Surrogate-model predictions

LaRh$_{2}$(110)/BiAlO$_{3}$(11$\bar{2}$0)
functional: surrogate r2SCAN+rVV10
remark: this method failed a lab check: work of separation
work of separation: 2.9 J/m²

Pm-3m PdCu3(100) on P63/mmc Ta2GaC(0001)
functional: surrogate r2SCAN+rVV10
work of separation: 4.8 J/m²

PtTe$_{2}$(0001)/Ru$_{2}$Si(001)
functional: surrogate r2SCAN+rVV10
work of separation: 1.6 J/m²

RuO$_{2}$(100)/Ag$_{2}$F(10$\bar{1}$0)
functional: surrogate r2SCAN+rVV10
work of separation: 1.2 J/m²

LiO(10$\bar{1}$2)/cubic GaN(110)
functional: surrogate r2SCAN+rVV10
work of separation: 2.1 J/m²

Y(0001) on top of Hf-terminated SrHfO$_{3}$(101)
functional: surrogate r2SCAN+rVV10
remark: this method failed a lab check: a work of adhesion's change between two substrates
work of separation: 1.8 J/m²

β-W(111)/Bi$_{2}$Ru$_{2}$O$_{7}$(111)
functional: surrogate r2SCAN+rVV10
work of separation: 4.3 J/m²

ScAl$_{3}$(100)/Cs$_{2}$HgO$_{2}$(001)
functional: surrogate r2SCAN+rVV10
remark: this method failed a lab check: work of separation
work of separation: 0.5 J/m²

TmMg (110) [Pm3̄m]/LaCrO₃ (001) [Pnma]
functional: surrogate r2SCAN+rVV10
remark: this method failed a lab check: work of separation
work of separation: 3 J/m²

LiTl(100)/Mo$_{3}$Si(111)
functional: surrogate r2SCAN+rVV10
work of separation: 2.3 J/m²

P63/mmc Re(0001) on P6/mmm YGa2(11-20)
functional: surrogate r2SCAN+rVV10
work of separation: 3.6 J/m²

Hf$_{3}$Si$_{2}$(110)/ZrB$_{2}$(10$\bar{1}$1)
functional: surrogate r2SCAN+rVV10
work of separation: 4.2 J/m²

Pnma FeB(110) on I4/mcm V5Si3(100)
functional: surrogate r2SCAN+rVV10
work of separation: 4.7 J/m²

Cu(110)/rhombohedral MoS$_{2}$(0001)
functional: surrogate r2SCAN+rVV10
remark: this method failed a lab check: work of separation
work of separation: 1.2 J/m²

Pm-3m Pd3Sn(100) on C2/m Ni3Sn4(20-1)
functional: surrogate r2SCAN+rVV10
work of separation: 3.1 J/m²

Sn(100) on top of B-terminated MgB$_{2}$(0001)
functional: surrogate r2SCAN+rVV10
remark: this method has passed no lab check, and failed one on pairs that react
work of separation: 2.3 J/m²